{"compound": "orthorhombic Ba₃MgNb₃Au₆(112) surface", "space_group": "Cmcm", "method": "ML-r²SCAN", "H adsorption energy (r2SCAN) [eV]": -0.77}